Typical value at room temperature, ML-estimated bandgap of Hg2RbIO2: 2.12 eV

Typical value at room temperature, ML-estimated bandgap of Cs2Pd0.3Cu0.7GeBr6: 1.81 eV

Typical value at room temperature, ML-estimated bandgap of Ir0.6365Rh0.0335S2: 1.52 eV

Typical value at room temperature, ML-estimated bandgap of In3GdB4O12: 5.22 eV

Typical value at room temperature, ML-estimated bandgap of Sr0.95Ba0.05F2: 10.59 eV

Typical value at room temperature, ML-estimated bandgap of Sn4Ga3B3O13: 2.25 eV

Typical value at room temperature, ML-estimated bandgap of Bi13Rb9O24: 2.41 eV

Typical value at room temperature, ML-estimated bandgap of Fe3ZrLi3S8: 1.50 eV

Typical value at room temperature, ML-estimated bandgap of Rb3Zn(BTe2)5: 2.06 eV

Typical value at room temperature, ML-estimated bandgap of Yb2K3AsSe11: 0.38 eV

Typical value at room temperature, ML-estimated bandgap of Ru3Li14K2O14: 1.21 eV

Typical value at room temperature, ML-estimated bandgap of CdBiIS1.75Se0.25: 1.81 eV

Typical value at room temperature, ML-estimated bandgap of P1 FeSi4As4: 0.97 eV

Typical value at room temperature, ML-estimated bandgap of SnCo2Se4: 0.60 eV

Typical value at room temperature, ML-estimated bandgap of La1.5Y0.5MnSe2O2: 1.17 eV

Typical value at room temperature, ML-estimated bandgap of PbTi2BaO6: 3.81 eV